Machine-learning estimates, not calculations

According to ML-predicted HSE06, the Be_Si-Cu_i complex in 4H-SiC (remark: shallow levels aren't counted) has a ε(0/-1) measured down from the conduction band edge of 2.6 eV.